A fitted model's guesses for known or invented materials.

Calculations on SrNiNpO5 (P-1) with ML-r²SCAN+U yield a separation of the two highest valence bands in the VBM spin channel of 0.115 eV.